Machine-learning estimates, not calculations

Q: What does estimated r2SCAN+rVV10 give for CuAl (10-1)/Sm2O2S (01-11) (remark: this method failed a lab check: work of separation)?
A: The ideal work of separation is 1.2 J m⁻².

Task: estimate the estimated r2SCAN+rVV10 result for CuNbO3 (110)/AgInSe2 (101).
Answer: ideal work of separation 0.6 J m⁻²

Task: estimate the estimated r2SCAN+rVV10 result for ThRh3 (100)/Th (111).
Answer: ideal work of separation 5 J m⁻²

Task: estimate the estimated r2SCAN+rVV10 result for the V (110)/GaPO4 (01−12) interface (remark: this method failed a lab check: a work of adhesion's change between two substrates).
Answer: ideal work of separation 2.43 J m⁻²

Q: What does estimated r2SCAN+rVV10 give for Sr2NI (11-20)/hexagonal CdS (10-10)?
A: The ideal work of separation is 0.81 J m⁻².

Task: estimate the estimated r2SCAN+rVV10 result for Ca4P2O (001)/KLaO2 (0001).
Answer: ideal work of separation 0.24 J m⁻²

Q: What does estimated r2SCAN+rVV10 give for TiB2 (0001)/BaAl2O4 (10-10) (remark: this method failed a lab check: work of separation)?
A: The ideal work of separation is 2.52 J m⁻².

Task: estimate the estimated r2SCAN+rVV10 result for Cr (111)/NaBr (110) (remark: this method failed a lab check: work of separation).
Answer: ideal work of separation 0.79 J m⁻²

Task: estimate the estimated r2SCAN+rVV10 result for TmIn3 (110)/β-Co (100).
Answer: ideal work of separation 2.6 J m⁻²

Q: What does estimated r2SCAN+rVV10 give for the Ni (001)/Mo-terminated MoB2 (0001) interface (remark: this method has passed no lab check, and failed one on pairs that react)?
A: The ideal work of separation is 5.13 J m⁻².

Q: What does estimated r2SCAN+rVV10 give for the Zn (0001)/MoC (10−11) interface (remark: this method has passed no lab check, and failed one on pairs that react)?
A: The ideal work of separation is 2.48 J m⁻².

Q: What does estimated r2SCAN+rVV10 give for the Pb (001)/rutile-type TiO2 (101) interface (remark: this method failed a lab check: a work of adhesion's change between two substrates)?
A: The ideal work of separation is 0.47 J m⁻².

Q: What does estimated r2SCAN+rVV10 give for Co2MnGe (100)/YIr2 (100)?
A: The ideal work of separation is 4.02 J m⁻².

Q: What does estimated r2SCAN+rVV10 give for InP (111)A/Mg2Sn (111)?
A: The ideal work of separation is 1.09 J m⁻².

Q: What does estimated r2SCAN+rVV10 give for MoB (001)/Ni3P (110)?
A: The ideal work of separation is 3.29 J m⁻².

Task: estimate the estimated r2SCAN+rVV10 result for MoB2 (10-14)/Ta3AlC2 (0001).
Answer: ideal work of separation 5.1 J m⁻²

Task: estimate the estimated r2SCAN+rVV10 result for the Mg (0001)/Sn-terminated Ti2SnC (0001) interface (remark: this method has passed no lab check, and failed one on pairs that react).
Answer: ideal work of separation 1.6 J m⁻²

Q: What does estimated r2SCAN+rVV10 give for the Sc (0001)/RuSi (110) interface (remark: this method has passed no lab check, and failed one on pairs that react)?
A: The ideal work of separation is 3.64 J m⁻².

Q: What does estimated r2SCAN+rVV10 give for PtSi (101)/FePt (100)?
A: The ideal work of separation is 3.89 J m⁻².

Task: estimate the estimated r2SCAN+rVV10 result for SrTl (100)/AlP (100) (remark: this method failed a lab check: work of separation).
Answer: ideal work of separation 2.19 J m⁻²

Task: estimate the estimated r2SCAN+rVV10 result for Nb5Si3 (101)/OsP2 (010) (remark: this method failed a lab check: work of separation).
Answer: ideal work of separation 3.68 J m⁻²

Task: estimate the estimated r2SCAN+rVV10 result for Pm-3m LaPb3(110) on I4/mmm Pa(110).
Answer: ideal work of separation 2.03 J m⁻²

Q: What does estimated r2SCAN+rVV10 give for Xe (111)/Cu2WS4 (001)?
A: The ideal work of separation is 0.16 J m⁻².

Q: What does estimated r2SCAN+rVV10 give for Fm-3m InTe(100) on Fm-3m Al(111)?
A: The ideal work of separation is 0.84 J m⁻².